Estimates, from a fitted model

Each compound, then its ML-estimated room-temperature thermal conductivity [W/(m K)]
BaSe₂.₉₅S₀.₀₅ [P-42₁m, No. 113] = 0.90
AlGa4Se8 = 1.21
Y₂PtWO₈ = 2.47
BiNb₀.₉Sb₀.₁O₄ [C2/c, No. 15] = 1.38
Cu0.1Na0.9BiTe2 = 0.63
SrMoNO2 = 25.7
Tb₃NbSe₇ [Fm-3m, No. 225] = 0.75
NiGeO₃ = 9.7